Machine-learning estimates, not calculations

Cu(111) on a VSi2(0001) (C40 structure) substrate by surrogate r2SCAN+rVV10 (remark: this method has passed no lab check, and failed one on pairs that react) → work of interfacial separation per unit area 3.2 J/m2
tetragonal Ni3P(110)/cubic Ir(100) stack by surrogate r2SCAN+rVV10 → interface separation energy 4 J/m2
tetragonal VNi3(101)/WC-type ZrTe(11-20) stack by surrogate r2SCAN+rVV10 → interface separation energy 3.1 J/m2
P63/mmc Co(0001) on Pnnm Pd2B(110) by surrogate r2SCAN+rVV10 → interface separation energy 2.9 J/m2
cubic Ca(110)/D03 LaMg3(110) stack by surrogate r2SCAN+rVV10 → interface separation energy 1.3 J/m2
orthorhombic Sr2Si(100)/orthorhombic Mg2SiO4(010) stack by surrogate r2SCAN+rVV10 → interface separation energy 1.8 J/m2
monoclinic TaSe3(10-1)/cubic V3Sn(111) stack by surrogate r2SCAN+rVV10 → interface separation energy 2.3 J/m2
Pm-3m SrMg(100) on Fm-3m LaH2(111) by surrogate r2SCAN+rVV10 → interface separation energy 1.1 J/m2
Sr(001) on SrMoO3(110) (cubic perovskite structure) by surrogate r2SCAN+rVV10 (remark: this method has passed no lab check, and failed one on pairs that react) → work of interfacial separation per unit area 1.4 J/m2
cubic YIr2(100)/B1 KF(100) stack by surrogate r2SCAN+rVV10 (remark: this method failed a lab check: work of separation) → interface separation energy 0.8 J/m2
orthorhombic Zr3AlN(010)/α-Ta(110) stack by surrogate r2SCAN+rVV10 → interface separation energy 4.3 J/m2
rhombohedral NaLuS2(10-14)/sulvanite-type Cu3VSe4(110) stack by surrogate r2SCAN+rVV10 → interface separation energy 0.8 J/m2